Estimates for ideal, clean interfaces

surrogate r2SCAN+rVV10 run on YCuS2(100) [Pnma]/AgLaOS(102) [P4/nmm] junction finished: W_sep = 0.98 J m-2